Estimated by a model fitted to DFT

With ML-estimated r2SCAN+rVV10, we obtain for a cubic LaRu2 (110)/tetragonal MoSi2 (101) junction a work of interfacial separation of 3.83 J m-2.
With ML-estimated r2SCAN+rVV10, we obtain for a hexagonal BaAgP (0001)/orthorhombic La3TaO7 (110) junction a work of interfacial separation of 1.81 J m-2.
Calculations on an orthorhombic TiGe2 (111)/tetragonal SrGa4 (101) junction with ML-estimated r2SCAN+rVV10 yield a work of interfacial separation of 1.63 J m-2.
Calculations on Fm-3m Pt(100) on Fd-3m C(110) with ML-estimated r2SCAN+rVV10 (remark: this method failed a lab check: work of separation) yield a work of interfacial separation of 4.68 J m-2.
Calculations on I4/mmm In(101) on P213 PtAl(100) with ML-estimated r2SCAN+rVV10 yield a work of interfacial separation of 1.86 J m-2.
Calculations on a rhombohedral RbDyO2 (10-14)/orthorhombic Y3TaO7 (100) junction with ML-estimated r2SCAN+rVV10 yield a work of interfacial separation of 1.32 J m-2.
Calculations on a rhombohedral CaCN2 (01-12)/triclinic CaGe2O5 (10-1) junction with ML-estimated r2SCAN+rVV10 yield a work of interfacial separation of 0.92 J m-2.
With ML-estimated r2SCAN+rVV10, we obtain for a trigonal Sc2C (0001)/cubic PrMg (100) junction a work of interfacial separation of 1.78 J m-2.
With ML-estimated r2SCAN+rVV10, we obtain for a tetragonal KrF2 (112)/rhombohedral NiTiO3 (0001) junction a work of interfacial separation of 1.22 J m-2.
Calculations on a CoAl (110) coating on sinoite-structured Si2N2O (010) with ML-estimated r2SCAN+rVV10 (remark: this method failed its lab check) yield a work of separation (WoS) of 2.14 J m-2.
With ML-estimated r2SCAN+rVV10, we obtain for P41212 Ti5Si4(100) on F-43m BeS(111)A (remark: this method failed a lab check: work of separation) a work of interfacial separation of 1.85 J m-2.
With ML-estimated r2SCAN+rVV10, we obtain for P6/mmm SrPd5(0001) on Pm-3m NdCd(110) a work of interfacial separation of 3.6 J m-2.
With ML-estimated r2SCAN+rVV10, we obtain for a cubic HfRu (100)/hexagonal SrAgP (0001) junction (remark: this method failed a lab check: work of separation) a work of interfacial separation of 2.63 J m-2.
Calculations on P41212 SiO2(001) on R-3 CrGeTe3(0001) with ML-estimated r2SCAN+rVV10 yield a work of interfacial separation of 0.5 J m-2.
Calculations on a tetragonal YSi2 (001)/TiSi2 (111) (Fddd) junction with ML-estimated r2SCAN+rVV10 yield a work of interfacial separation of 1.99 J m-2.
Calculations on a hexagonal TaSi2 (10-11)/orthorhombic ZnO2H2 (001) junction with ML-estimated r2SCAN+rVV10 (remark: this method failed a lab check: work of separation) yield a work of interfacial separation of 1.54 J m-2.